Approximate values from a learned model for materials that may not exist (not calculations)

We ran ML-RPBE on the (0001) face of AlCr3Ge2 [P63/mmc, No. 194] and found that its ΔE_N (RPBE) is -0.78 eV. When the (10-2) surface of MgFeVMo3O14 [P21] is calculated with ML-DFT (r2SCAN), the r²SCAN adsorption energy of H is -0.89 eV. When the (0001) face of CaN2SnZn [R-3m, No. 166] is calculated with ML-DFT (r2SCAN), the r²SCAN adsorption energy of H is 0.35 eV. We ran ML-RPBE on the (100) face of Al2CuFe3 [Amm2, No. 38] and found that its ΔE_N (RPBE) is -0.48 eV. When the (010) face of Ba2H6NiO6 [P21/c, No. 14] is calculated with ML-RPBE, the *CO adsorption energy ΔE from RPBE is -0.24 eV. We ran ML-DFT (r2SCAN) on the (010) face of ordered RbTe1.5Se0.5Pd3Ru [Cmmm, No. 65] and found that its r²SCAN adsorption energy of OOH is 3.24 eV. When the (100) face of Pt27Rh3Sc8Zr [P4/mmm, No. 123] is calculated with an ML model of the study of adsorption in HSE06 (starting from r2SCAN+rVV10's structures), the ΔE_ads(CO) at the HSE06 level is -2.13 eV. We ran ML-RPBE on the (100) face of PdSeSi [P213, No. 198] and found that its *OOH adsorption energy ΔE from RPBE is 3.21 eV. We ran ML-DFT (r2SCAN) on the (10-110) surface of Zr5ON4 [R-3m] and found that its r²SCAN adsorption energy of F is -2.68 eV. We ran ML-RPBE on the (2-1-13) face of InW8 [R-3, No. 148] and found that its ΔE_H (RPBE) is -0.71 eV. We ran ML-RPBE on the (111) surface of Rh2NiRu [Fm-3m] and found that its ΔE_H (RPBE) is -0.42 eV. We ran ML-RPBE on the (101) surface of Ta5CrSb2 [I4/mcm] and found that its ΔE_N (RPBE) is -2.41 eV. When the (110) face of AlAsSe [P213, No. 198] is calculated with ML-RPBE, the ΔE_H (RPBE) is 0.09 eV. When the (001) surface of Cr4Ni5 [I4/m] is calculated with ML-RPBE, the ΔE_Cl (RPBE) is -1.48 eV. We ran ML-RPBE on the (100) face of NYZr4 [C2/c, No. 15] and found that its ΔE_Cl (RPBE) is -2.96 eV. We ran ML-DFT (r2SCAN) on the (11-21) surface of InPdSi [P-62m] and found that its r²SCAN adsorption energy of S is -1.20 eV.